Machine-learning estimates, not calculations

| formula | theory | remark | interfacial work of separation [J/m2] |
|---|---|---|---|
| R-3m PtTe(0001) on I-42d CuGaSe2(110) | surrogate r2SCAN+rVV10 | this method failed a lab check: work of separation | 0.3 |
| Mo$_{3}$Ge(100)/ZrIr$_{3}$(100) interface | surrogate r2SCAN+rVV10 | - | 5.3 |